Estimates, from a fitted model

For each compound: ML-estimated hardness [GPa]; ML-estimated thermal conductivity κ [W/(m K)]; ML-estimated volume per atom [Å³]; ML-estimated shear modulus [GPa]; ML-estimated Debye temperature [K]
I4/mmm YGa2V2 | 4.99 9.7 17.7 56 362
Hf2CO | 17.2 35.2 12.1 134 431
Tb2FeSe4 | 2.68 1.42 25 26.5 226
Tl0.85Ga0.15 | 0.292 30.9 28 5.6 80.9
Pm-3m IrIn | 3.47 35.7 16.4 49.1 230
Ba3Hf3Ti10Fe2Sb7 | 5.2 1.91 22 41.0 243
Ir3O10Sr4 | 8.2 2.88 13.1 51 340
Bi14Te11PbSe2 | 0.72 0.57 33 18.3 147
Fm-3m Ti0.8Ta0.2C | 31.2 38.0 10.6 206 781
PAs2 | 2.58 8.7 21 25.7 262
germanium carbide (GeC) | 24.4 536 11.9 164 741
Fm-3m HfNbCl2 | 3.85 5.7 20 32.8 235
NiPtCr | 2.90 27.4 12.9 108 376
BiRbK2F6 | 1.20 0.80 20 12.6 219
Im-3m Ta0.94Re0.06 | 2.59 36.7 17.8 78 266
Sm1.16Ho1.84NbO7 | 8.8 0.90 13.4 77 434
W2Mn3Ta8 | 8.7 22.5 16.3 93 301
CuNdBaS3 | 2.73 1.15 24 30.6 269
iridium mononitride (IrN) | 16.9 83 10.7 130 392
TaO0.1395C0.7905 | 20.1 28.9 11.4 173 483
SnLuTi | 3.73 9.4 23 41.8 253
Cd4Be2Dy6S15 | 3.65 1.44 22 29.6 264
Co4O | 3.76 17.6 10.9 61 373
CuFe2B2 | 10.6 16.4 9.0 103 567
In0.24Cu0.6Sn0.04Ge0.12 | 4.50 42.7 15.3 35.9 260
Zn2AgY | 3.11 23.8 19.1 32.6 266
Sc5Lu3O12 | 11.9 6.2 12.3 89 524
LiB2.7O0.3 | 19.6 18.6 8.1 104 1074
Pt3Eu | 3.49 14.5 17.7 63 223
Ca2Mn6Cu3Si6Pd4 | 6.6 8.7 15.1 59 363
ordered HfSn0.5Ge0.5 | 4.44 11.9 20 55 263
InEu | 0.96 13.6 31 20.4 172